Estimates, from a fitted model

# ML-estimated E_g [electron-volts]; ML-estimated mean atomic volume [Å³]; ML-estimated heat of formation [eV per atom]; ML-estimated highest optical mode frequency [cm^-1]
Ag3SbSeO4F4: 3.0 14.50 -1.30 834
Ge2NaS6Sb (P21, monoclinic): 2.3 23.9 -0.55 441
S21Sr5Tm8Zn4: 2.8 22.2 -2.09 358
Cs2Ga6Ge3S14: 3.2 24.9 -0.92 432
Sm2SrTe4 (I-43d, cubic): 1.4 33.9 -1.73 161
Ca1.95Eu0.05Pb: 0.47 32.9 -0.66 195
LaRu2H7Pd: 1.6 9.64 -0.34 1613
O12PPb3V3: 2.6 13.87 -2.16 1160
Ge2H7K3 (P21/c, monoclinic): 3.2 17.42 -0.17 1671
CGe: 2.6 11.92 0.12 772
K0.8Cd0.2Ge1.6Ga0.4N3: 3.1 13.82 -0.40 887
GeMgO6Pr2: 5.0 11.67 -3.19 716
Gd2ZrZnO6: 5.1 12.70 -3.41 686
AuCsSe4: 1.6 31.2 -0.43 262
FNdSe: 2.3 19.45 -3.16 296
Hg2Te3Zn: 0.35 31.6 -0.29 178
Ge0.18Sn0.82Te: 0.31 31.0 -0.30 93.4
Lu2Se3 (R-3c, rhombohedral): 2.5 26.8 -2.02 196
CCl2Sm2: 0.40 23.4 -1.73 485
AsBaInSe (R3m, rhombohedral): 1.2 31.0 -1.17 213
Na2Se6Sn2Zn: 2.1 28.2 -0.74 274
Pd0.75Ru0.25S2 (Pa-3, cubic): 0.66 17.65 -0.37 464
K3FeSbSe4: 1.4 30.5 -0.93 269
BiGe2Na8O11Yb: 3.2 14.01 -2.11 780